Q: What does ML-r2SCAN+rVV10 with HSE06 band edges give for BaGeO$_{3}$(001) grown on BaSnO$_{3}$(100)?
A: The valence offset (film less substrate) is -0.75 eV.

Q: What does ML-r2SCAN+rVV10 with HSE06 band edges give for RbAlF$_{4}$(001) grown on ZnTe(111)B?
A: The valence offset (film less substrate) is -4.57 eV.